Machine-learning estimates, not calculations

According to ML-predicted r2SCAN+rVV10, a HgPo(100) (Fm$\bar{3}$m)/W(100) (Im$\bar{3}$m) stack has a work of separation of 3.18 J/m².
According to ML-predicted r2SCAN+rVV10, an Ag(110) (Fm$\bar{3}$m)/Zr$_5$Te$_6$(10$\bar{1}$1) (P$\bar{3}$m1) stack has a work of separation of 1.14 J/m².